Estimates, from a fitted model

# ML-estimated band gap [electronvolts]; ML-estimated elastic modulus [GPa]
Ge2As0.04Sb1.96Te4Se is 0.60 50
La2AlSbO7 is 4.7 220
TiRhS3 is 0.32 92
CdP0.4Sb1.6 is 0.63 47.4
Cu2PbO4 is 1.2 109
Sr4Zn3Cd2Sb4As2 is 0.62 64
Sr3Sn1.9Bi1.1Se8 is 1.2 49.7
Ti3N4 is 0.9 372
Al8S1.6Te13.4 is 1.6 35.5
RbTb0.85Sb0.15S2 is 2.9 62
NaGaSSe is 3.1 36.5
Cd0.5556Zn0.3704Al0.066Te1.008 is 1.9 46.3
Ag2GeSe4Zn is 1.6 46.8
Al0.22Ga0.78P is 2.3 133
R-3m YCrN1.8O0.2 is 1.3 268
NaYTe3O8 is 3.8 59
P2_1/c Ba3As2 is 0.8 40.7
Na1.9Li0.1ZnSe2 is 2.8 39.0
Al1.8Ga0.2HgS4 is 3.2 58
Gd2V2ClO9 is 3.1 88
SnH5CI1.32Br1.68N2 is 2.0 13.9
I0.8Cl0.2 is 1.4 12.0
F1.94Br0.06Xe is 3.0 16.9
Cd3Tl2Sn2S8 is 2.2 36.9